- orthorhombic Au5Pd6Hf [Cmmm, No. 65]: ML-r2SCAN plasma frequency 4.6 eV
- rhombohedral Sn7Zn7AlSc7Li [R-3m, No. 166]: ML-r2SCAN plasma frequency 2.8 eV
- hexagonal Al3Pd2NiZn3 [P-62m, No. 189]: ML-r2SCAN plasma frequency 5.8 eV
- ZnCd13Si17As [P4/m]: ML-r2SCAN plasma frequency 2.8 eV
- Sr5Al6 [C2/m]: ML-r2SCAN plasma frequency 2.3 eV
- monoclinic Sb2VO4 [P2/m, No. 10]: ML-r2SCAN plasma frequency 4.5 eV
- NiSnRh2 [P2/m]: ML-r2SCAN plasma frequency 4.2 eV
- rhombohedral Lu2C [R-3m, No. 166]: ML-r²SCAN, from the Fermi surface direction-averaged plasma frequency 2.7 eV
- orthorhombic Ni16Mg5Ge12 [Cmcm, No. 63]: ML-r2SCAN plasma frequency 2.9 eV
- tetragonal Cu5ScCa2B2 [P4/mbm, No. 127]: ML-r2SCAN plasma frequency 3.8 eV
- tetragonal AlIr3La2Si4 [P-4m2, No. 115]: ML-r2SCAN plasma frequency 4.2 eV
- tetragonal Ag3NiZr2Si4 [P-4m2, No. 115]: ML-r2SCAN plasma frequency 3.3 eV